ML estimates for known or invented materials (not calculations)

When NaIr (space group Cmcm) is calculated with ML-r²SCAN, the RMS Fermi velocity is 5.71 ×10⁵ m/s. When FrCrN$_{2}$ (francium chromium nitride) (space group Fd$\bar{3}$m, No. 227) is calculated with ML-r²SCAN, the RMS Fermi velocity is 3.42 ×10⁵ m/s.